Estimated by a model fitted to DFT

compound & symmetry & case & method & remark & result \\
\hline
monoclinic HfO2 & P21/c & complex of B substituting for Hf and Ti on the Hf sublattice at nearest-neighbour separation & ML-HSE06 & shallow levels aren't counted & -2/-3 transition level relative to the CBM (downward) 0.45 eV \\
cubic BN & - & niobium on the boron site next to tantalum at a boron site & surrogate HSE06 & shallow levels aren't counted & transition level above valence band (0/-1) 4.96 eV \\
wurtzite AlN & P63mc & extra Mn atom between lattice sites as a nearest neighbour of one P atom in place of a host Al atom & ML-estimated HSE06 & - & complex binding energy for total charge 0 1.54 eV \\
silicon & - & nearest-neighbor pair of substitutional Ti on the Si sublattice and a Be atom occupying a Si site & surrogate HSE06 & - & binding energy for all-neutral constituents 0.67 eV \\
HfSiO4 & - & Re in interstitial configuration, q = +2, zircon-type & ML-predicted HSE06 & - & diffusion barrier 1.52 eV \\
4H-SiC & - & Si-site Zr with an adjacent Si vacancy with charge -1 & ML-predicted HSE06 & - & migration barrier 4.12 eV \\
β-Ga2O3 & C2/m & Li at a site normally held by Ga next to Cl at a site normally held by O & surrogate HSE06 & - & pair binding energy for a Fermi level at mid-gap 1.67 eV \\
HfZrO4 & Pc & Al_Zr-Be_Zr pair, an ordered alloy & ML-HSE06 & - & binding energy of the +1 complex 1.33 eV \\
wurtzite GaN & - & Be interstitial directly beside a vacant Ga site & surrogate HSE06 & shallow levels aren't counted & transition level above valence band (0/-1) 1.52 eV \\
quartz-type GeO2 & - & complex of substitutional Cd on the Ge sublattice and Cu at a Ge site & ML-predicted HSE06 & shallow levels aren't counted & ε(+1/0) above the valence band maximum 0.82 eV \\
monoclinic ZrO2 & P21/c & nearest-neighbour pair of the Ba_Zr substitutional defect and In at a site normally held by Zr & surrogate HSE06 & - & binding energy for Ba_Zr(0) + In_Zr(-1) → Ba_Zr–In_Zr(-1) 0.82 eV \\
α-quartz SiO2 & - & Cu on Si's site next to P on Si's site & surrogate HSE06 & - & binding energy for Cu_Si(0) + P_Si(+1) → Cu_Si–P_Si(+1) 0.79 eV \\
corundum (Al2O3) & - & nearest-neighbour pair of Li at a site normally held by Al and the Ta_Al substitutional defect & ML-HSE06 & - & neutral-state association energy 10.14 eV \\
rhombohedral LaAlO3 & R-3c & Ge on La's site next to Na on Al's site & ML-predicted HSE06 & - & binding energy of the pair in charge state +1 1.18 eV \\